Surrogate-model predictions

| Compound | Functional | Remark | Work of separation [J/m²] |
|---|---|---|---|
| Fd3̄m PrMg₂(110) deposited on I4/mcm CuAl₂(211) | ML-predicted r2SCAN+rVV10 | - | 2.42 |
| P6₃/mmc Hf(101̄1) deposited on Cmcm La₃TaO₇(001) | ML-predicted r2SCAN+rVV10 | this method failed a lab check: work of separation | 2.3 |
| P213 RhSi(100) on Fm-3m Co2FeAl(111) | ML-predicted r2SCAN+rVV10 | - | 3.98 |
| Pbam Ti₉Se₂(100) deposited on Pm3̄m TiRu(100) | ML-predicted r2SCAN+rVV10 | - | 5.77 |
| P6/mmm YSi₂(101̄1) deposited on Fd3̄m LaMg₂(111) | ML-predicted r2SCAN+rVV10 | - | 1.97 |
| P6₃/mmc ZrNi₃(0001) deposited on Pm3̄m TbMg(110) | ML-predicted r2SCAN+rVV10 | - | 2.98 |
| F4̄3m TiPtSn(110) deposited on I4₁/amd HfSiO₄(100) | ML-predicted r2SCAN+rVV10 | - | 1.52 |
| Pnma SrCO₃(101) deposited on F4̄3m BP(100) | ML-predicted r2SCAN+rVV10 | - | 0.89 |
| P4₂/mnm Ti₂N(110) deposited on Fm3̄m PbTe(100) | ML-predicted r2SCAN+rVV10 | this method failed a lab check: work of separation | 2.19 |
| Im-3m Fe(110) on Pm-3m TlBr(100) | ML-predicted r2SCAN+rVV10 | this method failed a lab check: work of separation | 0.62 |
| Ce(001) on a LaPO₄(010) (monazite structure) substrate | ML-predicted r2SCAN+rVV10 | this method failed a lab check: a work of adhesion's change between two substrates | 0.88 |
| P3̄m1 Sb₂Te(0001) deposited on P6̄2m Pd₂Si(0001) | ML-predicted r2SCAN+rVV10 | - | 1.26 |
| Pm3̄m HoHg(110) deposited on Cmc2₁ Ge₂ON₂(010) | ML-predicted r2SCAN+rVV10 | this method failed a lab check: work of separation | 3.2 |
| P4/mbm Ta₃B₂(111) deposited on F4̄3m TiCoSb(110) | ML-predicted r2SCAN+rVV10 | this method failed a lab check: work of separation | 3.56 |
| Ibam V6Si5(010) on Pnma TiSi(110) | ML-predicted r2SCAN+rVV10 | - | 4.59 |
| Sb(0001) on a NaCl(110) (rock salt structure) substrate | ML-predicted r2SCAN+rVV10 | this method failed a lab check: a work of adhesion's change between two substrates | 0.25 |
| Fm3̄m Pt(110) deposited on P3̄m1 CaO₂H₂(0001) | ML-predicted r2SCAN+rVV10 | this method failed a lab check: work of separation | 0.6 |
| C2/m Sr2Ru3O10(10-1) on P-6m2 TaN(10-10) | ML-predicted r2SCAN+rVV10 | - | 2.54 |
| I4/mcm Ta₂Ni(110) deposited on P6₃/mmc TaS₂(0001) | ML-predicted r2SCAN+rVV10 | - | 3.06 |
| P3̄m1 PtSe₂(0001) deposited on P4̄m2 InGaP₂(100) [zincblende (110)] | ML-predicted r2SCAN+rVV10 | this method failed a lab check: work of separation | 0.33 |
| P6₃mc Ru₇B₃(0001) deposited on Fm3̄m LiI(111) | ML-predicted r2SCAN+rVV10 | this method failed a lab check: work of separation | 1.26 |
| P4/mcc TaTe4(100) on R-3c IrF3(10-11) | ML-predicted r2SCAN+rVV10 | this method failed a lab check: work of separation | 1.16 |
| P6₃/mmc Hf₃Al₃C₅(0001) deposited on I4̄2d CdSnAs₂(110) | ML-predicted r2SCAN+rVV10 | this method failed a lab check: work of separation | 1.92 |
| Im3̄m Li(110) deposited on P6/mmm BaAg₅(112̄1) | ML-predicted r2SCAN+rVV10 | - | 1.41 |
| Ga(010) on MoC(10−10) (tungsten carbide structure) | ML-predicted r2SCAN+rVV10 | this method has passed no lab check, and failed one on pairs that react | 2.68 |
| Cmcm CaAg(111) deposited on I4/mcm W₅Si₃(100) | ML-predicted r2SCAN+rVV10 | - | 1.98 |
| Cu(001) on a Pd₂Si(0001) (Fe2P structure) substrate | ML-predicted r2SCAN+rVV10 | this method has passed no lab check, and failed one on pairs that react | 2.85 |
| Cmcm LaRh(010) deposited on Pm3̄m YPt₃(100) | ML-predicted r2SCAN+rVV10 | - | 3.76 |
| Pm-3m RuAl(110) on Cmcm CaTi2O4(021) | ML-predicted r2SCAN+rVV10 | - | 3.4 |
| Pm-3m Ti3AlN(100) on Fm-3m LaTe(100) | ML-predicted r2SCAN+rVV10 | - | 1.26 |
| I4/mmm MoSi2(001) on Pnma HfSi(210) | ML-predicted r2SCAN+rVV10 | - | 2.7 |
| P6₃/mmc V₂GaC(0001) deposited on Pm3̄m HoTl(111) | ML-predicted r2SCAN+rVV10 | - | 2.96 |